| Crystal | Space group | Case | Functional | Remark | (0/-) level relative to the valence band maximum [eV] |
|---|---|---|---|---|---|
| AgZnF3 | P4/mbm | missing fluorine atom | ML-r2SCAN with HSE06 band edges | further charges may be stable | 3.10 |
| MoSeS | P-3m1 | nickel-on-molybdenum substitution | ML-HSE06 | further charges may be stable | 0.58 |
| BaTe3 | P-421m | Hg on Te's site | ML-HSE06 | further charges may be stable | 0.97 |
| CaGa2S4 | Fddd | lithium-on-calcium substitution | ML-r2SCAN with HSE06 band edges | further charges may be stable | 0.56 |
| BaZnP2O7 | P-1 | K on Ba's site | ML-r2SCAN with HSE06 band edges | further charges may be stable | 1.48 |
| Rb6Ba3Na2Te7 | P21/c | missing barium atom | ML-HSE06 | further charges may be stable | 0.84 |
| Ca3Ga2N4 | C2/c | vanadium-on-nitrogen substitution | ML-r2SCAN with HSE06 band edges | further charges may be stable | 2.16 |
| KBF4 | Pnma | fluorine self-interstitial | ML-r2SCAN with HSE06 band edges | further charges may be stable | 3.60 |
| OGeAsP | Cc | arsenic antisite on the germanium site | ML-r2SCAN with HSE06 band edges | further charges may be stable | 0.86 |
| TiCdS3 | P21/m | missing sulfur atom | ML-HSE06 | further charges may be stable | 1.12 |
| Ba4GaAg3Te8 | P1 | barium antisite on the gallium site | ML-r2SCAN+rVV10 with HSE06 band edges | further charges may be stable | 0.19 |
| BaMgAsF | P4/nmm | rubidium-on-barium substitution | ML-HSE06 | further charges may be stable | 0.03 |